Surrogate-model predictions

Crystal & Symmetry & System & Functional & Remark & Result \\
\hline
α-GaN & - & Cuᵢ-Kᵢ complex & estimated DFT-HSE06 & - & E_bind (energy released on pairing) for Cuᵢ⁻¹ + Kᵢ⁺¹ → (Cuᵢ-Kᵢ)⁰ 0.91 eV \\
GeO₂ & P4₂/mnm & molybdenum diffusing interstitially, rutile, q = +3 & ML-predicted DFT-r2SCAN & - & migration barrier 2.14 eV \\
Si & Fd-3m & platinum diffusing interstitially, diamond-cubic, q = +2 & ML-predicted DFT-HSE06 & - & migration barrier 0.76 eV \\
monoclinic ZrO₂ & - & Cd(Zr)-Hf(Zr) complex & ML-predicted DFT-HSE06 & shallow levels aren't counted & transition level ε(+1/0) measured from the VBM 0.43 eV \\